Formula; Space group; System; Theory; Remark; Result
CaYCo2; P4/mmm; -; ML-r²SCAN; probably metallic, and in good metals electrons carry most of the heat; minimum lattice thermal conductivity 0.709 W/(m K)
SrMg4Ge2; P42/mnm; -; ML-r²SCAN; -; interband ε2 (0.5 eV) 28.4
Sc5In2Bi2; Cmce; -; ML-r²SCAN; -; resistivity times mean free path 66 ×10⁻¹⁶ Ω m²
In2Te5; Cmc21; T = 300 K; ML-r2SCAN+rVV10; -; tunnelling percent of conductivity 4.9
AgAuO2; P21/c; -; ML-r²SCAN; -; elastic constant (C11) 109 GPa
Cd4SeS3; R3m; substitutional vanadium impurity at the Cd site, in the growth limit that most favours this defect; ML-r2SCAN+rVV10 with HSE06 band edges; further charges may be stable; formation energy with Fermi level at valence band top (charge +2) 0.01 eV
Sr6Y2Cr3Co6Sn30; P4mm; -; ML-r²SCAN; -; unscreened plasma energy of free electrons 2.64 eV
Hf4InAlC2; P-6m2; -; ML-r²SCAN; -; states at Fermi level 0.260 per eV per atom
Ag2BAlS4; I-4; substitutional Si impurity at the Al site, in the growth limit that most favours this defect; ML-r2SCAN with HSE06 band edges; further charges may be stable; formation energy with Fermi level at valence band top (charge -1) 4.42 eV
TiTaCrPd; P4mm; -; ML-r²SCAN; -; density 10.6 g/cm³
PaV3O10; P-1; -; ML-r2SCAN+U and PBEsol+U; -; birefringence 0.349
CeZr2Pb; Cmcm; -; ML-r²SCAN; -; elastic constant (C33) 108 GPa